Estimates for ideal, clean interfaces

* Y₃Ge₅(010) with a Cd(0001) overlayer: ML-estimated r2SCAN+rVV10 W_sep 1.18 J m-2
* Fm-3m NiSi2(110) on Pm-3m CoAl(110): ML-estimated r2SCAN+rVV10 W_sep 4.35 J m-2
* SrPd₅(101̄0) with a ThIr₅(101̄0) overlayer: ML-estimated r2SCAN+rVV10 W_sep 4.54 J m-2
* I4/mmm Mn3Ga(001) on R-3c LaCuO3(01-12): ML-estimated r2SCAN+rVV10 W_sep 5.64 J m-2
* Cmcm NiB(010) on Fm-3m VN(100): ML-estimated r2SCAN+rVV10 W_sep 2.57 J m-2
* monoclinic MoO₂(101̄) with a CuSe₂(010) overlayer: ML-estimated r2SCAN+rVV10 W_sep 0.87 J m-2
* Ca(111) bonded to KCl(001) (rock salt type): ML-estimated r2SCAN+rVV10 (remark: this method failed a lab check: a work of adhesion's change between two substrates) W_sep 0.22 J m-2
* tetragonal BaTiO₃(100) with an Au₂O₃(110) overlayer: ML-estimated r2SCAN+rVV10 W_sep 2.06 J m-2
* P6/mmm AlB2(10-11) on Pm-3m ThRh3(110): ML-estimated r2SCAN+rVV10 W_sep 4.4 J m-2
* F-43m BeS(110) on Pnnm In4Se3(010): ML-estimated r2SCAN+rVV10 W_sep 0.2 J m-2
* AgLaOS(001) with a NiS(112̄0) overlayer: ML-estimated r2SCAN+rVV10 (remark: this method failed a lab check: work of separation) W_sep 1.03 J m-2
* Pnma LaScO3(001) on F-43m BAs(110): ML-estimated r2SCAN+rVV10 W_sep 1.56 J m-2